Estimates, from a fitted model

The ML-estimated thermal conductivity shown by ErAlAg₂Se₄ is 1.06 W m⁻¹ K⁻¹.
At ambient conditions the ML-estimated fundamental gap of As₀.₀₅P₀.₉₅F₅ is 9.27 electron-volts.
The ML-estimated thermal conductivity k of Al2HgTe4 is 1.33 W/(m K).
BrOSb's room-temperature ML-estimated bulk modulus is 25.3 GPa.